Estimated by a model fitted to DFT

| Compound | Theory | Remark | Work of interfacial separation [J/m²] |
|---|---|---|---|
| I4/mmm BaO2(110) on P42/mnm SnO2(110) | ML-predicted r2SCAN+rVV10 | - | 0.87 |
| Ia-3 Y2O3(110) on P2/c ScTaO4(110) | ML-predicted r2SCAN+rVV10 | - | 2.77 |
| rhombohedral LaAlO3 (10-14) on rhombohedral ZnSnF6 (01-12) | ML-predicted r2SCAN+rVV10 | - | 1.43 |
| tetragonal Cu2HgGeS4 (110) on tetragonal CuGaS2 (110) | ML-predicted r2SCAN+rVV10 | - | 0.98 |
| P6/mmm MgB2(10-11) on Fm-3m SnTe(110) | ML-predicted r2SCAN+rVV10 | this method failed a lab check: work of separation | 1.23 |
| Fm-3m Co2MnGe(100) on P63/mmc Ti2AlN(10-10) | ML-predicted r2SCAN+rVV10 | - | 3.41 |
| Cmcm Pd3Te2(010) on Pm-3m CuAu3(100) | ML-predicted r2SCAN+rVV10 | - | 2.43 |
| orthorhombic TiB (101) on cubic LaRu2 (100) | ML-predicted r2SCAN+rVV10 | - | 4.2 |
| orthorhombic BiNbO4 (100) on rhombohedral RbTbSe2 (10-14) | ML-predicted r2SCAN+rVV10 | - | 0.77 |
| tetragonal Na2HgO2 (001) on monoclinic ZnWO4 (010) | ML-predicted r2SCAN+rVV10 | - | 0.74 |
| orthorhombic HfSi (001) on orthorhombic Pd3Te2 (110) | ML-predicted r2SCAN+rVV10 | - | 2.95 |
| hexagonal MoN (10-10) on cubic CuS2 (100) | ML-predicted r2SCAN+rVV10 | - | 1.42 |
| hexagonal ThIr5 (11-21) on rhombohedral KErTe2 (0001) | ML-predicted r2SCAN+rVV10 | this method failed a lab check: work of separation | 0.63 |
| P-6m2 TaN(10-10) on Im-3m Li(110) | ML-predicted r2SCAN+rVV10 | - | 2.12 |
| Pnnm CrB4(101) on Fm-3m Ca(100) | ML-predicted r2SCAN+rVV10 | - | 2.66 |
| rhombohedral RbTmO2 (10-14) on monoclinic AlNbO4 (110) | ML-predicted r2SCAN+rVV10 | - | 1.28 |
| I4/mmm Mn3Ga(001) on R-3m NaInS2(10-14) | ML-predicted r2SCAN+rVV10 | this method failed a lab check: work of separation | 1.85 |
| tetragonal SrNb4O6 (001) on tetragonal BiOI (001) | ML-predicted r2SCAN+rVV10 | this method failed a lab check: work of separation | 1.04 |
| tetragonal CoPt (001) on rhombohedral Al2O3 (0001) | ML-predicted r2SCAN+rVV10 | this method failed a lab check: work of separation | 1.35 |
| orthorhombic CrB4 (101) on hexagonal BaAgP (10-10) | ML-predicted r2SCAN+rVV10 | this method failed a lab check: work of separation | 0.95 |
| P21/m Nb2Se3(10-1) on Fd-3m Ge(111) | ML-predicted r2SCAN+rVV10 | this method failed a lab check: work of separation | 0.89 |
| hexagonal Nb3S4 (11-20) on orthorhombic PdSi (101) | ML-predicted r2SCAN+rVV10 | - | 1.28 |
| orthorhombic HfSi2 (010) on tetragonal BaWO4 (112) | ML-predicted r2SCAN+rVV10 | this method failed a lab check: work of separation | 0.97 |
| Pm-3n V3Ge(100) on Fm-3m MgO(100) | ML-predicted r2SCAN+rVV10 | this method failed a lab check: work of separation | 1.19 |